Machine-learning estimates, not calculations

We ran ML-estimated r2SCAN+rVV10 on P63mc PbI2(0001) [4H polytype] on Fm-3m NaCl(100) and found that its work of separation is 0.17 J/m².
When a tetragonal InGaSb₂ (001) [zincblende (100)]/cubic GaSb (110) stack is calculated with ML-estimated r2SCAN+rVV10, the work of separation is 0.71 J/m².
We ran ML-estimated r2SCAN+rVV10 on an orthorhombic HfSi (110)/γ-AgI (110) stack (remark: this method failed a lab check: work of separation) and found that its work of separation is 1.13 J/m².
When Mg(0001) on SiC(11−20) (4H structure) is calculated with ML-estimated r2SCAN+rVV10 (remark: this method failed its lab check), the work of separation is 2.21 J/m².
When Co (0001) on top of MgWO₄ (1̄11) is calculated with ML-estimated r2SCAN+rVV10 (remark: this method failed a lab check: a work of adhesion's change between two substrates), the work of separation is 1.01 J/m².
We ran ML-estimated r2SCAN+rVV10 on a tetragonal Ti₂N (111)/hexagonal MoC (101̄0) stack and found that its work of separation is 5.25 J/m².
We ran ML-estimated r2SCAN+rVV10 on a cubic Lu₂Ti₂O₇ (110)/CaFe2O4-type SrY₂O₄ (001) stack and found that its work of separation is 1.48 J/m².
When Li (110) on top of ThO₂ (111) is calculated with ML-estimated r2SCAN+rVV10 (remark: this method failed a lab check: a work of adhesion's change between two substrates), the work of separation is 0.74 J/m².
When Pnma NiSi(001) on P6322 CaTa4O11(10-12) is calculated with ML-estimated r2SCAN+rVV10 (remark: this method failed a lab check: work of separation), the work of separation is 1.9 J/m².
We ran ML-estimated r2SCAN+rVV10 on a rhombohedral MgAl₂Se₄ (0001)/tetragonal TeO₂ (110) stack and found that its work of separation is 0.18 J/m².
We ran ML-estimated r2SCAN+rVV10 on a cubic LaZn (111)/tetragonal WSi₂ (001) stack and found that its work of separation is 2.97 J/m².
We ran ML-estimated r2SCAN+rVV10 on a cubic LaPd₃ (100)/hexagonal Co (0001) stack and found that its work of separation is 3.06 J/m².